These calculated values have been blurred a little, so none is exact.

In approximate hybrid DFT (HSE06), the (1−/2−) CTL above the VBM associated with Pt on Si's site next to interstitial H in diamond cubic Si (Fd-3m) (remark: at or just beyond a band edge in HSE06) is about 1.40 eV.
The binding energy of the complex (energy cost of separating the pair) for EF at the VBM that approximate hybrid DFT (HSE06) assigns to a defect pair of a substitutional gallium impurity at the silicon site and a substitutional gallium impurity at the silicon site in 4H-SiC (P6₃mc, No. 186) is about -0.25 eV.
If approximate DFT (r2SCAN) is used for diffusion of interstitial antimony in orthorhombic YF₃ (q=-1) (remark: The r2SCAN search in 64 sites also met a path whose top is at only about 0.5 eV; The lowest form's or the saddle's largest moves, in the smaller cell and then in HSE06, add up to over 0.8 Å, so HSE06's value is less sure), the resulting upper bound to the energy barrier for migration in three dimensions is about 1.43 eV.
Here the barrier height for electrons going from the bottom layer to the top layer for MoTe₂/MoSSe bilayer is given by approximate r²SCAN+rVV10 with HSE06 band edges as -0.05 eV.
For Ca on Ga's site next to Fe on Ga's site in wurtzite GaN (P63mc), we find the approximate hybrid DFT (HSE06) binding energy of the complex (energy cost of separating the pair) for neutral pair from neutral constituents to be about 0.0 eV.
Approximate DFT (r2SCAN) | K migration by the interstitial mechanism in GeO2 (P42/mnm, rutile, charge +1) | upper bound to the energy barrier for migration in three dimensions | about 2.03 eV
Checked the approximate r²SCAN+rVV10 with HSE06 band edges barrier height for holes going from the bottom layer to the top layer for MoSe₂/SnSb₂Te₄ bilayer (remark: this method failed a lab check: barrier for holes) and got about 0.5 eV.
Q: What is the approximate PBE0 binding energy of the complex (energy cost of separating the pair) for Y_Hf[0] + Y_Hf[0] ⇌ (Y_Hf-Y_Hf)[0] for a defect pair of a substitutional yttrium impurity at the hafnium site and a substitutional yttrium impurity at the hafnium site in zircon-type HfSiO₄? A: about 0.29 eV.
Our approximate DFT (r2SCAN) estimate of the energy at the substitutional site in the third Si atomic layer relative to the main interface site for an interfacial Pb_Ge or Pb_Si defect in the Ge/Si(111) heterostructure (1.95×10¹⁴/cm²) is 0.1 eV.
For reference, the approximate DFT (r2SCAN) migration barrier height along [0 1 0] for diffusion of interstitial calcium in orthorhombic YF₃ (q=+2) is about 1.0 eV.
The metastable (1+/0) CTL below the CBM for a defect pair of a substitutional carbon impurity at the oxygen site and a substitutional indium impurity at the hafnium site in monoclinic HfO₂ (P2₁/c, No. 14), according to approximate hybrid DFT (HSE06), is about 2.7 eV.
For diffusion of the Re_Ni-V_Ni complex in fluorite-type NiSi₂ (remark: The final single points moved r2SCAN's barrier by +0.30 eV, so it depends on the k-points, or on which electronic state a run finds; In r2SCAN the search met a form with two or more host atoms on other elements' sites, 2.6 eV under the path's top; The r2SCAN search in 96 sites also met a path whose top is at only about 2.8 eV), the approximate DFT (r2SCAN) barrier to long-range migration in three dimensions is about 4.48 eV.
Approximate r²SCAN (VASP, unrelaxed, k points: 4, spin orbit: False) predicts the n-SBH change for the Sb-on-Si defect in atomic layer 3 (site 1, next to 4 Si atoms) of the Si/amorphous Ti₀.₅₀Si₀.₅₀ junction, sample 17 to be -0.36 eV.
Our approximate DFT (r2SCAN) estimate of the rigid work of separation for a crystalline Ir₃Ni electrode on a-HfO₂, with 7 interfacial O atoms per nm² (remark: a learned potential made the glass) is 2.03 J m⁻².
[approximate HSE06+SOC] The segregation energy with respect to a bulk site for sample 14 of the junction between amorphous Ti₀.₅₀(Si,Ge)0.50 and the underlying Si₀.₅Ge₀.₅ with one P atom in an interstice of the film (site 1, coordination shell of 1 Ti, 2 Ge and 4 Si) is 0.99 eV.
In approximate hybrid DFT (HSE06), the migration barrier height along [0 0 1] associated with Cl migration by the interstitial mechanism in GeO2 (P3121, α-quartz, charge -1) is 0.12 eV.
